Compound	Symmetry	Theory	Result
AlCoNi2	#47	ML-r²SCAN	avg. Im ε_inter for λ from 800 to 2500 nm 40.6
YCaGa3	Cmcm	ML-r²SCAN	interband contribution to ε2 at 5 eV 8.5